{"formula": "1L-PdSe₂ contacted by TaC(100)", "xc": "ML-r²SCAN+rVV10 with HSE06 band edges", "remark": "this method failed a lab check", "electron barrier [eV]": 0.77}
{"formula": "monolayer SnSe2 on Co(10-10)", "xc": "ML-r²SCAN+rVV10 with HSE06 band edges", "remark": "this method failed a lab check", "electron barrier [eV]": 0.33}
{"formula": "1L-ZrSe₃ contacted by Pb(100)", "xc": "ML-r²SCAN+rVV10 with HSE06 band edges", "remark": "this method failed a lab check", "electron barrier [eV]": 0.41}
{"formula": "monolayer MoSe2 on W(100)", "xc": "ML-r²SCAN+rVV10 with HSE06 band edges", "remark": "this method failed a lab check", "electron barrier [eV]": 0.77}
{"formula": "monolayer WSSe (Se side down) on Ag(100)", "xc": "ML-r²SCAN+rVV10 with HSE06 band edges", "remark": "this method failed a lab check", "electron barrier [eV]": 0.76}
{"formula": "1L-SnS contacted by CoSi₂(111)", "xc": "ML-r²SCAN+rVV10 with HSE06 band edges", "remark": "this method failed a lab check", "electron barrier [eV]": 1.32}
{"formula": "1L-phosphorene contacted by Os(101̄0)", "xc": "ML-r²SCAN+rVV10 with HSE06 band edges", "remark": "this method failed a lab check", "electron barrier [eV]": 0.59}
{"formula": "monolayer PbI2 on Pd(110)", "xc": "ML-r²SCAN+rVV10 with HSE06 band edges", "remark": "this method failed a lab check", "electron barrier [eV]": 0.88}
{"formula": "1L-GaS contacted by Rh(111)", "xc": "ML-r²SCAN+rVV10 with HSE06 band edges", "remark": "this method failed a lab check", "electron barrier [eV]": 1.00}
{"formula": "monolayer BiOCl on Y(10-10)", "xc": "ML-r²SCAN+rVV10 with HSE06 band edges", "remark": "this method failed a lab check", "electron barrier [eV]": 0.42}
{"formula": "1L-PdSe₂ contacted by Ta₂Se", "xc": "ML-r²SCAN+rVV10 with HSE06 band edges", "remark": "this method failed a lab check", "electron barrier [eV]": 0.60}
{"formula": "1L-SnSe₂ contacted by Cd(0001)", "xc": "ML-r²SCAN+rVV10 with HSE06 band edges", "remark": "this method failed a lab check", "electron barrier [eV]": 0.02}
{"formula": "1L-WSi₂N₄ contacted by Td-WTe₂", "xc": "ML-r²SCAN+rVV10 with HSE06 band edges", "remark": "this method failed a lab check", "electron barrier [eV]": 1.58}
{"formula": "1L-α-In₂Se₃ (tetrahedral In down) contacted by Pt₃Sn(111)", "xc": "ML-r²SCAN+rVV10 with HSE06 band edges", "remark": "this method failed a lab check", "electron barrier [eV]": 0.74}
{"formula": "1L-WSe₂ contacted by HfSiS", "xc": "ML-r²SCAN+rVV10 with HSE06 band edges", "remark": "this method failed a lab check", "electron barrier [eV]": 1.27}
{"formula": "1L-α-In₂Se₃ (octahedral In down) contacted by NiAl(110)", "xc": "ML-r²SCAN+rVV10 with HSE06 band edges", "remark": "this method failed a lab check", "electron barrier [eV]": -0.15}
{"formula": "1L-Sb₂Te₃ contacted by CoSi₂(110)", "xc": "ML-r²SCAN+rVV10 with HSE06 band edges", "remark": "this method failed a lab check", "electron barrier [eV]": -0.12}
{"formula": "1L-ZrS₂ contacted by Ta₂Se", "xc": "ML-r²SCAN+rVV10 with HSE06 band edges", "remark": "this method failed a lab check", "electron barrier [eV]": 0.26}
{"formula": "monolayer SnSe2 on Al(100)", "xc": "ML-r²SCAN+rVV10 with HSE06 band edges", "remark": "this method failed a lab check", "electron barrier [eV]": 0.29}
{"formula": "1L-MoSe₂ contacted by Pt(111)", "xc": "ML-r²SCAN+rVV10 with HSE06 band edges", "remark": "this method failed a lab check", "electron barrier [eV]": 1.02}
{"formula": "monolayer GaTe on TiTe2", "xc": "ML-r²SCAN+rVV10 with HSE06 band edges", "remark": "this method failed a lab check", "electron barrier [eV]": 1.33}
{"formula": "1L-ZrNCl contacted by Co(0001)", "xc": "ML-r²SCAN+rVV10 with HSE06 band edges", "remark": "this method failed a lab check", "electron barrier [eV]": 0.24}
{"formula": "monolayer BiOBr on Tl(10-10)", "xc": "ML-r²SCAN+rVV10 with HSE06 band edges", "remark": "this method failed a lab check", "electron barrier [eV]": -0.48}
{"formula": "1L-SnSe₂ contacted by Au(111)", "xc": "ML-r²SCAN+rVV10 with HSE06 band edges", "remark": "this method failed a lab check", "electron barrier [eV]": 0.04}
{"formula": "1L-GaTe contacted by TaN(100)", "xc": "ML-r²SCAN+rVV10 with HSE06 band edges", "remark": "this method failed a lab check", "electron barrier [eV]": 0.47}
{"formula": "monolayer WSSe (Se side down) on Rh(111)", "xc": "ML-r²SCAN+rVV10 with HSE06 band edges", "remark": "this method failed a lab check", "electron barrier [eV]": 1.14}
{"formula": "monolayer PdSe2 on PtTe2", "xc": "ML-r²SCAN+rVV10 with HSE06 band edges", "remark": "this method failed a lab check", "electron barrier [eV]": 0.77}
{"formula": "1L-PdS₂ contacted by Cu(110)", "xc": "ML-r²SCAN+rVV10 with HSE06 band edges", "remark": "this method failed a lab check", "electron barrier [eV]": 0.57}
{"formula": "monolayer SnO on Ir(111)", "xc": "ML-r²SCAN+rVV10 with HSE06 band edges", "remark": "this method failed a lab check", "electron barrier [eV]": 1.73}
{"formula": "1L-phosphorene contacted by Pd(100)", "xc": "ML-r²SCAN+rVV10 with HSE06 band edges", "remark": "this method failed a lab check", "electron barrier [eV]": 0.48}
{"formula": "1L-WSi₂N₄ contacted by W(111)", "xc": "ML-r²SCAN+rVV10 with HSE06 band edges", "remark": "this method failed a lab check", "electron barrier [eV]": 0.41}
{"formula": "1L-WSSe (S side down) contacted by Os(0001)", "xc": "ML-r²SCAN+rVV10 with HSE06 band edges", "remark": "this method failed a lab check", "electron barrier [eV]": 0.65}